Al<sub>3</sub>LaPd<sub>2</sub> in #191
functional: ML-r2SCAN
incompressibility: 114 GPa

Ba<sub>4</sub>Cu<sub>3</sub>O<sub>14</sub>PdW<sub>2</sub> in #1
functional: ML-r2SCAN+U
incompressibility: 108 GPa

BaN<sub>36</sub>W<sub>18</sub>Zn<sub>17</sub> in #12
functional: ML-r2SCAN
incompressibility: 255 GPa

B<sub>6</sub>BaKO<sub>12</sub>Y in #146
functional: ML-r2SCAN
incompressibility: 49.9 GPa

As<sub>5</sub>Ba<sub>7</sub>In<sub>3</sub>S<sub>6</sub>Zn<sub>2</sub> in #62
functional: ML-r2SCAN+rVV10
incompressibility: 46.8 GPa

La9Sc3Bi4O28 in Fmmm
functional: ML-r2SCAN+rVV10
incompressibility: 146 GPa

LaLuO<sub>4</sub>Sr in #62
functional: ML-r2SCAN
incompressibility: 119 GPa

CHf<sub>3</sub>O<sub>3</sub>Ta<sub>2</sub>Zr in #157
functional: ML-r2SCAN
incompressibility: 221 GPa

Zr2Sc2AlPd in C2/m
functional: ML-r2SCAN
incompressibility: 95 GPa

Ge7Pt2Re2 in Imm2
functional: ML-r2SCAN
incompressibility: 151 GPa

Ho<sub>5</sub>Se<sub>5</sub>Sn in #12
functional: ML-r2SCAN
incompressibility: 63 GPa

Fe<sub>3</sub>In<sub>2</sub>Nb<sub>5</sub> in #5
functional: ML-r2SCAN
incompressibility: 148 GPa

GeP<sub>3</sub>RbSiSn in #87
functional: ML-r2SCAN+rVV10
incompressibility: 21.9 GPa

Y4IrAsSe2 in P2/m
functional: ML-r2SCAN+rVV10
incompressibility: 79 GPa

BaCu<sub>4</sub>S<sub>3</sub> in #62
functional: ML-r2SCAN
incompressibility: 67 GPa

Ba10InCo6 in P-31m
functional: ML-r2SCAN
incompressibility: 16.4 GPa